Properties predicted by machine learning for known or invented materials (not simulated directly):

Crystal & Symmetry & Functional & Result \\
\hline
Mg5Ta2 & Ibam & ML-r2SCAN & formation energy from the elements 0.14 eV atom⁻¹ \\
TaOBr$_2$ & C2/m & ML-r2SCAN, quasi-harmonic to first order & r²SCAN orientation-averaged coefficient of linear thermal expansion at 300 K 13.4 ×10⁻⁶ K⁻¹ \\